crystal & functional & remark & result \\
\hline
a-Se-As (48 at.% As, balance Se) & ML-HSE & a learned potential made the glass & estimated energy gap excluding band tails 2.11 eV \\
amorphous Ge35Sb9Se56 & ML-r2SCAN+D3 & a learned potential made the glass & estimated energy gap excluding band tails 1.54 eV \\
a-GeSi₃ & ML-HSE & a learned potential made the glass & estimated energy gap excluding band tails 1.98 eV \\
amorphous Si45Ta31Sc24 oxide & ML-HSE & a learned potential made the glass & estimated E_gap (incl. tail states) 5.16 eV \\
amorphous Si54La42Ti4 oxide & ML-r²SCAN & a learned potential made the glass & estimated E_gap (incl. tail states) 4.01 eV \\
amorphous Si64Al28Ta8 oxide & ML-r²SCAN & a learned potential made the glass & estimated E_gap (incl. tail states) 4.15 eV \\
a-Ga₂₁.₆Mg₁₂.₂La₁₁.₃O₄₁.₇N₁₃.₂ & ML-HSE & a learned potential made the glass & estimated E_gap (incl. tail states) 3.48 eV \\
a-S-As-P (11 at.% As and 5 at.% P, balance S) & ML-HSE & a learned potential made the glass & estimated energy gap excluding band tails 3.05 eV \\
a-Ta-Si-Al-O (cation ratio Ta:Si:Al = 41:31:28) & ML-HSE & a learned potential made the glass & estimated E_gap (incl. tail states) 4.87 eV \\
a-S-Ge-As (30 at.% Ge and 22 at.% As, balance S) & ML-HSE & a learned potential made the glass & estimated energy gap excluding band tails 2.27 eV \\
a-Si-Ta-La-Al-O (cation ratio Si:Ta:La:Al = 45:27:25:3) & ML-HSE & a learned potential made the glass & estimated E_gap (incl. tail states) 5.31 eV \\
a-Te-Ge-Se (32 at.% Ge and 14 at.% Se, balance Te) & ML-HSE & a learned potential made the glass & estimated energy gap excluding band tails 1.36 eV \\